Machine-learning estimates, not calculations

[ML-estimated r2SCAN+rVV10] P63/mmc LaSeF(10-10) on Fm-3m CaSe(100): separation work = 0.7 J/m2
[ML-estimated r2SCAN+rVV10] orthorhombic AuSn4(010) on a cubic Na3OCl(100) substrate (remark: this method failed a lab check: work of separation): separation work = 1 J/m2
[ML-estimated r2SCAN+rVV10] GaSe(0001) [P63/mmc] on a cubic Mg2Si(110) substrate: separation work = 0.3 J/m2
[ML-estimated r2SCAN+rVV10] Pm-3m NiAl(110) on P63/mmc InGaO3(11-20) (remark: this method failed a lab check: work of separation): separation work = 1.8 J/m2
[ML-estimated r2SCAN+rVV10] monoclinic Ni3Sn4(100) on a rhombohedral KErTe2(10-14) substrate (remark: this method failed a lab check: work of separation): separation work = 1.1 J/m2